# Predictions of a model fitted to DFT for materials that may not exist (not simulated directly)

When Rb$_3$GaO$_3$ [C2/m] is calculated with ML-r2SCAN meta-GGA, the total integrated IR intensity is 2408 km/mol.

When CaYCuSe$_2$O [Cmcm] is calculated with ML-HSE06 hybrid DFT, the estimated direct band gap is 2.43 eV.

When GaAlP [P$\bar{3}$m1] is calculated with ML-r2SCAN meta-GGA, the bulk resistivity times mean free path along the axis where the product is largest is 196 ×10⁻¹⁶ Ω m².

We ran ML-r2SCAN meta-GGA on Ca$_3$(BO$_3$)$_2$ [C2/c] (T/K = 300) and found that its phonon thermal conductivity (κ$_{ph}$) is 2.43 W/m-K.

When YPSe [P4/nmm] is calculated with ML-r2SCAN meta-GGA, the reflection dip wavelength λ$_{dip}$ is 470 nm.

When a K$_2$Li(NH$_2$)$_3$(001) slab [P4$_2$/m] (from the bulk band edges) is calculated with ML-HSE06 hybrid DFT, the E$_{vac}$ − E$_{CBM}$ is 0.59 eV.

We ran ML-r2SCAN meta-GGA on Ca$_3$Ce$_2$CuGe$_2$F$_{16}$ [P1] and found that its mean atomic volume is 14.8 Å^3/atom.

When BaPdAuGe2 (barium palladium gold germanide) [P4/nmm] is calculated with ML-r2SCAN meta-GGA, the mass density is 8.94 g/cm³.

We ran ML-r2SCAN meta-GGA on CaZn3Sb5 [Cmcm] and found that its imaginary dielectric function ε$_2$ (interband only) at 1.5 eV is 20.5.

We ran ML-r2SCAN meta-GGA on BaTi$_3$Zn$_2$ [C2/m] and found that its elastic modulus (E) is 61 GPa.

When SnWO2 [P2/c] is calculated with ML-r2SCAN+U, the estimated SOC-corrected band gap is 0.00 eV.

We ran ML-r2SCAN+rVV10 on Pnma Ni3B(010) on F-43m GaP(110) and found that its shortest interatomic distance across the interface is 2.10 angstrom.

We ran ML-r2SCAN+rVV10 on Rb$_2$Li$_5$MgI$_2$Br$_7$ [P1] and found that its electron density-of-states effective mass is 0.39 mₑ.

When ordered ScSb$_{0.2}$As$_{0.8}$ [I4/m] is calculated with ML-r2SCAN+rVV10, the formation energy with SOC is -1.50 eV per atom.

When Ti$_2$IrAl$_3$ [R$\bar{3}$m] is calculated with ML-r2SCAN meta-GGA, the Debye temperature is 518 K.